Estimated by a model fitted to DFT

- 4H-SiC, complex formed by interstitial iron and interstitial fluorine: surrogate HSE06 complex binding energy for (F_i–Fe_i)^2+ formed from F_i^+ + Fe_i^+ (positive if bound) 0.29 eV